Estimates from a network trained on simulations for known or invented materials.

ML-r2SCAN predicts that Au2Mn2WS6 (C2/m) has a root-mean-square Fermi velocity of 2.29 ×10⁵ m/s.
ML-r2SCAN predicts that Ti2Zn5Si (Pbam) has a root-mean-square Fermi velocity of 4.55 ×10⁵ m/s.
ML-r2SCAN predicts that Pd4SnSb (Pmmn) has a root-mean-square Fermi velocity of 6.79 ×10⁵ m/s.
ML-r2SCAN gives Ti5ZrCo6 (Cmmm) a root-mean-square Fermi velocity of 3.99 ×10⁵ m/s.
ML-r²SCAN+U predicts that Ag3HfF8 (C2/m) has a root-mean-square Fermi velocity of 0.89 ×10⁵ m/s.
ML-r2SCAN gives ScMgNiIr (I41/a) a root-mean-square Fermi velocity of 4.91 ×10⁵ m/s.
ML-r2SCAN predicts that Ni3Al2 (I4/mmm) has a root-mean-square Fermi velocity of 4.99 ×10⁵ m/s.
ML-r2SCAN gives Zr2AlSi (Amm2) a root-mean-square Fermi velocity of 4.77 ×10⁵ m/s.
ML-r2SCAN gives Pt2TaGa (P63/mmc) a root-mean-square Fermi velocity of 2.79 ×10⁵ m/s.
ML-r2SCAN gives MnRhTiGa (F-43m) a root-mean-square Fermi velocity of 2.49 ×10⁵ m/s.
ML-r2SCAN predicts that Ca2Ni2In (Immm) has a root-mean-square Fermi velocity of 4.87 ×10⁵ m/s.
ML-r2SCAN gives Ba3ScAu3 (C2/m) a root-mean-square Fermi velocity of 2.42 ×10⁵ m/s.
ML-r2SCAN gives Ti6PdBi2 (P-62m) a root-mean-square Fermi velocity of 1.92 ×10⁵ m/s.
ML-r²SCAN+rVV10 predicts that RbYbS2 (R-3m) has a root-mean-square Fermi velocity of 1.07 ×10⁵ m/s.
ML-r²SCAN+rVV10 predicts that GaSiTe4 (I-4) has a root-mean-square Fermi velocity of 3.05 ×10⁵ m/s.
ML-r²SCAN+rVV10 gives Sr2AgAu4Sb3 (P-4m2) a root-mean-square Fermi velocity of 6.79 ×10⁵ m/s.